Predictions of a model fitted to DFT for known or invented materials

[ML-r²SCAN] Al4CdSiSb5As in Cmcm: static dielectric constant κ = 12.9
[ML-r²SCAN] cesium yttrium selenide (CsYSe4) in P4/nbm, No. 125, (001) surface plane: ionization potential = 1.21 eV
[ML-r²SCAN+rVV10] strontium bismuth iodide (Sr2BiI) in R-3m, No. 166, neutral iodine vacancy (VI), I-rich: E_f = 3.79 eV
[ML-r²SCAN] amorphous Al53Se47 oxide (remark: a learned potential made the glass): estimated electronic band gap taking tail states into account = 3.42 eV
[ML-r²SCAN] MgCo5Sn intermetallic in P4/mmm, No. 123: ΔEf = 0.16 eV atom⁻¹
[ML-r²SCAN] Y3Pd3Al8 intermetallic in C2/m, No. 12: shear modulus = 57 GPa
[ML-r²SCAN+rVV10] C14H20N2NaO2Nb in Cc, No. 9, N–O exchange defect, charge: 0: E_f (close antisite pair) = 1.09 eV
[ML-r²SCAN] amorphous Si0.44Ta0.37Al0.16Sr0.03O2.08 (remark: a learned potential made the glass): ΔE_form = -2.97 eV atom⁻¹
[ML-r²SCAN] Y2Si4N7 in P1, No. 1: hole effective mass mp* = 4.7 m_0
[ML-HSE06] Ca3(LaO3)P in P63/mmc, No. 194, (10-11) surface plane, from the bulk band edges: ionization potential = 2.73 eV
[ML-r²SCAN+rVV10 with HSE06 band edges] Cmc21 Si2N2O(110) on F-43m AlP(110), lattice match 2: valence-band edge of Si2N2O above that of AlP = -1.34 eV
[ML-r²SCAN+rVV10] amorphous Y0.47Si0.43B0.1O1.71 (remark: a learned potential made the glass): per-atom formation energy = -3.38 eV atom⁻¹
[an ML model of a dielectric-dependent hybrid + spin-orbit coupling] β-Ga1.25Al0.75O3/β-Ga0.5Al1.5O3 heterojunction, pseudomorphic on β-Al0.5Ga1.5O3(001) (remark: this method failed a lab check): conduction-band edge of β-Al1.5Ga0.5O3 above that of β-Al0.75Ga1.25O3 = 0.66 eV
[ML-r²SCAN+rVV10] C10H14F4O2 in Cc, No. 9: hole effective mass mp* = 11.4 m_0
[ML-r²SCAN] TiTa12 intermetallic in I4/mmm, No. 139: room-temperature resistivity = 67 micro-ohm cm
[ML-HSE06 + spin-orbit coupling] Zn0.8125Mg0.1875S0.1875Se0.8125/Al0.75In0.25P heterojunction, pseudomorphic on InAs0.3125P0.6875(110) (remark: this method failed a lab check): conduction-band edge of In0.25Al0.75P above that of Zn0.8125Mg0.1875S0.1875Se0.8125 = 0.15 eV
[ML-r²SCAN+rVV10 with HSE06 band edges] ZrC(100) contact to ML MoSSe (Se side down) (remark: this method failed a lab check): n-type barrier height = 0.47 eV
[ML-HSE06] calcium cadmium lead oxide (CaCdPbO4) in P63mc, No. 186: estimated energy gap = 2.06 eV
[an ML model of the study of adsorption in HSE06+D4 (starting from r²SCAN's structures)] Mg2Os4Si5 in Ibam, (121) surface: ΔE_C* (HSE06+D4) = 2.05 eV
[ML-r²SCAN] Eu2AuPb intermetallic in P4/mmm, No. 123: ωp = 3.75 eV
[ML-r²SCAN] Ho(SnO3)F in Pnma, No. 62, (010) surface plane, from the bulk band edges (remark: 4f levels left out): ionization potential = 7.83 eV
[ML-r²SCAN] CsGaS3 in P21/c: electronic part of the relative permittivity at the r²SCAN level = 3.76
[ML-r²SCAN with HSE06 band edges] AlN(10-10)/TiSe interface (remark: this method failed a lab check): n-type barrier height = 2.34 eV
[ML-r²SCAN with HSE06 band edges] ZrGe on AlGaAs2(001) (remark: this method failed a lab check): n-type barrier height = 0.83 eV